# Surrogate-model predictions for real and hypothetical materials (not calculations)

We ran ML-r2SCAN meta-GGA on monoclinic ordered HfGe0.75Si0.25 in #11 and found that its 33 component of the elastic stiffness tensor in Voigt notation is 226 GPa.
When tetragonal CaCoTi2O6 in #105 is calculated with ML-r²SCAN+U and HSE06, the 33 component of the elastic stiffness tensor in Voigt notation is 305 GPa.
When Ag4CuAl4 in I4/mmm is calculated with ML-r2SCAN meta-GGA, the 33 component of the elastic stiffness tensor in Voigt notation is 147 GPa.
We ran ML-r2SCAN meta-GGA on tetragonal NiPt5P in #123 and found that its 33 component of the elastic stiffness tensor in Voigt notation is 340 GPa.